CaBi2F11 (Ibam) by ML-r²SCAN → least unscreened plasma energy over polarisations 0.44 eV
Nb9Ga2Co3Pd3Pt (Cm) by ML-r²SCAN → absorption of a small sphere in water (400 to 700 nm) 11.3 μm²/μm³
Ge6AgPt (P4/mmm) by ML-r²SCAN → elastic constant (C33) 140 GPa
BrO2F (P212121) by ML-r2SCAN+rVV10 and r2SCAN → largest longitudinal e 0.36 C/m²
V5Fe2As6P12O54 (P-1) by ML-r2SCAN+U and HSE06 → highest polar longitudinal frequency 1271 cm-1
Zr3O8 (P-3m1) by ML-r2SCAN+rVV10 → vibrational free energy (1000 K) -215 meV/atom
ErNbO4 (P2/c) by ML-r²SCAN → refractive index 2.16
MnRuYZn (P-42m) by ML-r²SCAN → elastic constant (C33) 140 GPa
SnMn3Ni2 (Cmmm) by ML-r²SCAN → elastic constant (C44) 75.5 GPa
LaYO2 (R-3m) by ML-r²SCAN → interband ε2 (0.75 eV) 32.6
La2Al4Zn5 (Pmmm) by ML-r²SCAN → permittivity at 633 nm (ε1) -4.5
GeO2(110) (rutile type)/AgMg(110) interface by ML-r2SCAN+rVV10 (remark: this method failed a lab check) → work of adhesion (at most twice the metal's surface energy) 1.70 J/m²
Y2NiSn3Si4 (P3m1), v_Y (q = 0), μ_Y at the Y-rich limit by ML-r²SCAN → unrelaxed formation energy 3.90 eV
Sr2BaGaTe4 (P2/m) by ML-r2SCAN+rVV10 → density 5.09 g/cm³
Li2Ca4Sc3CoSi5 (P1) by ML-r²SCAN → resistivity times mean free path along worst axis 223 ×10⁻¹⁶ Ω m²
BaNb2P2 (I4/mmm) by ML-r²SCAN → unscreened plasma energy of free electrons 3.60 eV